Q: What does ML-r2SCAN+rVV10 with HSE06 band edges give for a chlorine atom occupying an oxygen lattice site in monoclinic TaOI2 (space group C2/m, monoclinic) (remark: further charges may be stable)?
A: The transition level above valence band (+1/0) is 1.41 eV.

Q: What does ML-r2SCAN+rVV10 give for the Li(110)/Bi2O3(010) (bismite structure) interface (remark: this method failed a lab check)?
A: The work of separation is 1.89 J/m².